ML-r2SCAN+rVV10 shifted to the HSE06 gap gives ordered Ca3Sb1.5P0.5 in P21/c a threshold energy for direct absorption of 1 per micrometer of 1.8 eV.